Output of a DFT surrogate for real and hypothetical materials:

Pt(001) on NaTaO3(120) (orthorhombic perovskite structure) by ML-r2SCAN+rVV10 with HSE06 band edges -> φBn 1.0 eV
Y5Ru (Amm2, No. 38) by ML-r2SCAN -> bare plasma frequency ωpl 1.8 eV
DyB2Ir2 (P4/mbm, No. 127), (112) slab by ML-PBEsol -> workfunction 4.2 eV
Si0.4375Ge0.53125Sn0.03125/Ge1−xSnx (x = 0.03125) heterojunction, coherently strained to (001)-oriented Ge by ML-HSE06 + spin-orbit coupling (remark: this method failed a lab check) -> barrier height for electrons going from the first layer to the second layer 0.2 eV